Surrogate-model predictions for known or invented materials (not simulated directly)

Compound	Symmetry	Theory	Lowest photon energy with direct absorption coefficient α_dir ≥ 10 μm⁻¹ [eV]
TlPd(InF4)2	C2/m	ML-r2SCAN shifted to the HSE06 gap	4.08
C₁₈H₂₀RbN₂O₄	P1̄	ML-r2SCAN+rVV10 shifted to the HSE06 gap	3.55
Li₄OF₂	R3̄m	ML-r2SCAN shifted to the HSE06 gap	7.83
La₅LiS₈	I4̄	ML-r2SCAN shifted to the HSE06 gap	3.50
Sm3TaS7	Cmcm	ML-r2SCAN shifted to the HSE06 gap	2.35
MoMnLu₂O₆	P1̄	ML-r2SCAN+U shifted to the HSE06 gap	2.66
EuSrCs₂Sb₂	P4̄m2	ML-r2SCAN+rVV10 shifted to the HSE06 gap	2.61
CaMn(CO3)2	R-3	ML-r2SCAN+U shifted to the HSE06 gap	6.60
K₅CsCl₆	C2/m	ML-r2SCAN+rVV10 shifted to the HSE06 gap	7.24
Ga₂SrTe₂Se₂	Cccm	ML-r2SCAN+rVV10 shifted to the HSE06 gap	3.13
SrPtF6	C2/m	ML-r2SCAN+rVV10 shifted to the HSE06 gap	6.47
LaSbO₂Te	I4mm	ML-r2SCAN shifted to the HSE06 gap + SOC	1.63
SrCaCd2GaF11	P-1	ML-r2SCAN shifted to the HSE06 gap	7.90
LiInGa4O8	F-43m	ML-r2SCAN+U shifted to the HSE06 gap	5.25
AuKPSe₂S	C2/m	ML-r2SCAN+rVV10 shifted to the HSE06 gap	2.92
KSr2ScSi2O8	P-3m1	ML-r2SCAN shifted to the HSE06 gap	6.90